Q: What does ML-HSE give for TmAgSe2 in I41md, No. 109?
A: The ion-clamped dielectric constant is 7.37.

Task: estimate the ML-r²SCAN result for CaYTa3TeO12 in Pc, No. 7.
Answer: ion-clamped dielectric constant 4.84

Q: What does ML-r²SCAN give for BaCdYTaO6 in R3, No. 146?
A: The ε_elec from r2SCAN is 4.38.

Task: estimate the ML-HSE result for BVMoO7 in Pnma, No. 62.
Answer: ion-clamped dielectric constant 3.92

Q: What does ML-r²SCAN give for Li2Hg(SiO3)2 in R-3m, No. 166?
A: The ion-clamped dielectric constant is 3.23.

Q: What does ML-r²SCAN give for Na2HgSnTe4 in I-42m, No. 121?
A: The ε_elec from r2SCAN is 9.0.

Task: estimate the ML-r2SCAN and r2SCAN+rVV10 result for ordered YBiSe1.5S1.5 in R3c, No. 161.
Answer: ion-clamped dielectric constant 9.2

Task: estimate the ML-HSE result for ZnGaO(BO3) in P21, No. 4.
Answer: ion-clamped dielectric constant 2.79

Q: What does ML-r2SCAN+U and HSE06 give for Li4V9Fe4P3O36 in P-1, No. 2?
A: The ion-clamped dielectric constant is 4.21.

Task: estimate the ML-HSE06, on the structure from r2SCAN result for MnInBS4 in I-4, No. 82.
Answer: ion-clamped dielectric constant 5.38

Q: What does ML-r2SCAN+U and HSE06 give for TaMg2FeS6 in R3, No. 146?
A: The ion-clamped dielectric constant is 8.9.

Q: What does ML-r2SCAN+U and HSE06 give for AlAsF5 in Immm, No. 71?
A: The ion-clamped dielectric constant is 2.27.